Estimates from a network trained on simulations for materials that may not exist:

CrP2 on GaN(10-10)
functional: ML-r²SCAN with HSE06 band edges
remark: this method failed a lab check
electron barrier: 0.8 eV

LuSi/β-Ga2O3(-201) metal-semiconductor junction
functional: ML-r²SCAN with HSE06 band edges
remark: this method failed a lab check
electron barrier: -0.3 eV

Er5Si3/Si(001) metal-semiconductor junction, with interfacial Bi
functional: ML-r²SCAN with HSE06 band edges
remark: this method failed a lab check; 4f levels left out
electron barrier: 0.2 eV

PdCu3/GaAs(001) metal-semiconductor junction
functional: ML-r²SCAN with HSE06 band edges
remark: this method failed a lab check
electron barrier: 0.7 eV